# Values estimated by a neural network for known or invented materials (not first-principles results)

When the (101) S5Si2 surface (Cm) is calculated with ML-r²SCAN+rVV10, the IP is 6.22 eV.

When the (10-1) MnSe3Zr surface (C2/m) is calculated with ML-DFT (r2SCAN), the IP is 5.51 eV.

We ran ML-r²SCAN+rVV10 on the (110) surface of ZnAl2GeN4 (I-42m) and found that its IP is 5.81 eV.

We ran ML-DFT (r2SCAN) on the (102) BGaO4Zn surface (Pnma) and found that its IP is 6.46 eV.